Estimates, from a fitted model

Each compound, then its ML-estimated coefficient of linear thermal expansion [10⁻⁶/K]
F₆FeSm = 12.3
CaP2H8O10 = 21.6
Cu₂₀K₃Te₁₃ = 25.5
InSZr₂ = 10.4
Sr3Gd2Si3O12 (Ia-3d) = 8.6
Cl11Mn3Na5 = 27.0
SrZn(GeO3)2 = 9.9
Ca₀.₀₄Y₂.₉₆GaO₆ (Cmc2₁) = 10.4
TaY13 = 10.0
B₆N (R3̄m) = 6.7
La₀.₉₆Sr₀.₀₄CoO₃ = 11.0
DyO₆Sr₂Ta (Fm3̄m) = 7.5
B₈CuO₁₆Sm₂ (P2₁/c) = 7.6
Ti₀.₀₃Nb₀.₉₇P₀.₈₃ = 8.1
Au₃Ca₄ErO₁₀ = 12.1
La4Ag2Te7 = 13.0
I₂Na₂O₄ = 31.1
Mn₂Na₆O₅ = 21.8
Mg₀.₈Eu₀.₂FeSn = 16.3
Mn₂Sb₀.₉₄Bi₀.₀₆ = 28.9
Mg₀.₉₇Mn₀.₀₃P₂O₄ = 10.6
As₂S₈Te₃ = 19.6
Ho0.97Zr0.03 (P63/mmc) = 10.5
Ta2P4O15 = -0.3